Within ML-r2SCAN+rVV10 with HSE06 band edges, rock-salt KF(100) on a SiC(110) (F-43m) substrate, lattice match 2 is found to have a valence-band edge of KF above that of SiC of -4.32 eV.
hexagonal MoSe2(0001) on a trigonal SrMg2Bi2(0001) substrate was studied in ML-r2SCAN+rVV10 with HSE06 band edges, where its valence-band edge of MoSe2 above that of SrMg2Bi2 equals -1.50 eV.
monoclinic LaTaO4(001) on a rhombohedral YOF(0001) substrate was studied in ML-r2SCAN+rVV10 with HSE06 band edges, where its valence-band edge of LaTaO4 above that of YOF equals 0.35 eV.
I41/a CaMoO4(001) on I4/mmm K2HgO2(001) was studied in ML-r2SCAN+rVV10 with HSE06 band edges, where its valence-band edge of CaMoO4 above that of K2HgO2 equals -2.50 eV.
rhombohedral MoS2(0001) on a cubic AgBr(111) substrate, lattice match 2 was studied in ML-r2SCAN+rVV10 with HSE06 band edges, where its valence-band edge of MoS2 above that of AgBr equals -0.04 eV.
Within ML-r2SCAN+rVV10 with HSE06 band edges, F-43m LiZnP(110) on R-3 CaSnO3(01-12) is found to have a valence-band edge of LiZnP above that of CaSnO3 of 3.37 eV.
tetragonal Cu2HgSiTe4(001) on a tetragonal BaTiO3(100) substrate was studied in ML-r2SCAN+rVV10 with HSE06 band edges, where its valence-band edge of Cu2HgSiTe4 above that of BaTiO3 equals 2.39 eV.
P63/m Si3N4(10-10) on Fm-3m GeTe(100), fit 3 was studied in ML-r2SCAN+rVV10 with HSE06 band edges, where its valence-band edge of Si3N4 above that of GeTe equals -2.53 eV.
rhombohedral InSe(0001) on a rhombohedral MnTiO3(0001) substrate was studied in ML-r2SCAN+rVV10 with HSE06 band edges, where its valence-band edge of InSe above that of MnTiO3 equals -0.25 eV.
Within ML-r2SCAN+rVV10 with HSE06 band edges, cubic ZrO2(110) on a monoclinic CaGa4O7(20-1) substrate is found to have a valence-band edge of ZrO2 above that of CaGa4O7 of 0.05 eV.
Within ML-r2SCAN+rVV10 with HSE06 band edges, spinel Mg2GeO4(110) on a cubic ZrO2(111) substrate, lattice match 2 is found to have a valence-band edge of Mg2GeO4 above that of ZrO2 of -0.44 eV.
F-43m YPtSb(100) on Pca21 ZrO2(100) was studied in ML-r2SCAN+rVV10 with HSE06 band edges, where its valence-band edge of YPtSb above that of ZrO2 equals 4.69 eV.
Within ML-r2SCAN+rVV10 with HSE06 band edges, perovskite KMgH3(110) on a rhombohedral LaAlO3(10-14) substrate is found to have a valence-band edge of KMgH3 above that of LaAlO3 of 1.12 eV.
Within ML-r2SCAN+rVV10 with HSE06 band edges, double perovskite Ca3WO6(010) on a rhombohedral SrZrN2(10-14) substrate is found to have a valence-band edge of Ca3WO6 above that of SrZrN2 of -2.89 eV.
wurtz-stannite Cu2ZnSiS4(010) on a rhombohedral RbSmO2(10-14) substrate was studied in ML-r2SCAN+rVV10 with HSE06 band edges (remark: 4f levels left out), where its valence-band edge of Cu2ZnSiS4 above that of RbSmO2 equals 0.46 eV.
Within ML-r2SCAN+rVV10 with HSE06 band edges, cubic LaAlO3(110) on a monoclinic In6S7(101) substrate, lattice match 2 is found to have a valence-band edge of LaAlO3 above that of In6S7 of -2.64 eV.